These calculated values have been blurred a little, so none is exact.

According to approximate r2SCAN, the metastable (+4/+3) defect level above the top of the valence band for C on O's site next to Sr on Hf's site in HfZrO4 (Pc, an ordered alloy) (remark: C_O–Sr_Hf(+4) may not be converged) equals about 2.94 eV.
For the O vacancy ($\mathrm{V_{O}}$) in beta-Ga$_{2}$O$_{3}$, approximate PBE0 gives the metastable (+2/+1) defect level above the top of the valence band as about 3.7 eV.
Note on the S vacancy next to Zn-site Al ($\mathrm{V_{S}}$–$\mathrm{Al_{Zn}}$) in zincblende ZnS: metastable (0/−1) defect level above the top of the valence band with approximate r2SCAN is 1.6 eV.
We report the approximate r2SCAN metastable (−2/−3) defect level above the top of the valence band for La on Sr's site next to a vacancy of Ti in tetragonal SrTiO3 (I4/mcm) (remark: sensitive to the host's soft mode; the perfect host can distort, which the reference lacks; La_Sr–v_Ti can rearrange into a lower defect) as about 0.13 eV.
Our approximate r2SCAN estimate of the metastable (+2/+1) defect level above the top of the valence band for Si-site P next to O-site C ($\mathrm{P_{Si}}$–$\mathrm{C_{O}}$) in α-quartz SiO$_{2}$ is -0.22 eV.
For a system consisting of a titanium–oxygen divacancy ($\mathrm{V_{Ti}}$–$\mathrm{V_{O}}$) in anatase TiO$_{2}$ (remark: the host may rearrange around v_O–v_Ti(0)), the approximate r2SCAN metastable (0/−1) defect level above the top of the valence band is 1.09 eV.
Applied to Hf-site Sr next to O-site F ($\mathrm{Sr_{Hf}}$–$\mathrm{F_{O}}$) in HfZrO$_{4}$ (Pc, monoclinic, atomically ordered alloy) (remark: the host may rearrange around F_O–Sr_Hf(+1)), approximate r2SCAN gives the metastable (+1/0) defect level above the top of the valence band as 0.04 eV.
Based on approximate r2SCAN, the metastable (+2/+1) defect level above the top of the valence band for the Se vacancy ($\mathrm{V_{Se}}$) in ZnSe is estimated at about 1.71 eV.
